These calculated values have been blurred a little, so none is exact

Crystal	Symmetry	Case	Functional	Result
zinc-blende BN	-	Ta_{i} migration, 2+ charge state, unpaired electrons: 1	approximate DFT (r2SCAN)	ΔEm for 3D migration 2.19 eV
4H-CSi	-	phosphorus-nitrogen pair (P_{C}–N_{i})	approximate hybrid DFT (HSE06)	charge-state transition level (2+/0) referenced to the VBM 1.22 eV
monoclinic ZrO2	P21/c	Hf on Zr's site next to Si on Zr's site	approximate hybrid DFT (HSE06)	binding energy Eb (> 0 is attractive) for neutral pair from neutral constituents -0.56 eV
hexagonal GaN	-	boron-carbon pair (B_{Ga}–C_{N})	approximate hybrid DFT (HSE06)	binding energy Eb (> 0 is attractive) for B_{Ga}× + C_{N}′ -> (B_{Ga}-C_{N})′ 0.11 eV
m-HfO2	-	lanthanum-tungsten pair (La_{Hf}–W_{Hf})	approximate hybrid DFT (HSE06)	charge-state transition level (+/0) referenced to the VBM 3.31 eV
wurtzite AlN	P63mc	Ga on Al's site next to O on N's site	approximate hybrid DFT (HSE06)	binding energy Eb (> 0 is attractive) for Fermi energy at mid-gap -0.31 eV
wurtzite BeO	-	vacancy-vacancy pair (V_{Be}–V_{O})	approximate hybrid DFT (HSE06)	charge-state transition level (+/0) referenced to the VBM 1.3 eV
diamond (C)	-	beryllium-magnesium pair (Be_{C}–Mg_{C})	approximate hybrid DFT (HSE06)	binding energy Eb (> 0 is attractive) for Be_{C}′ + Mg_{C}× -> (Be_{C}-Mg_{C})′ 5.79 eV